## Y3PS3 (R32)
ML-r²SCAN+rVV10 results
formation energy: -2.23 eV/atom

## CoY4VSi2 (Pmm2)
ML-r2SCAN results
shear modulus: 39.1 GPa